Estimates for ideal, clean interfaces

We ran ML-predicted r2SCAN+rVV10 on P3121 GaPO4(10-10) on P63/mmc CuAlO2(11-20) and found that its work per unit area to separate the interface into two free surfaces is 0.94 J m-2.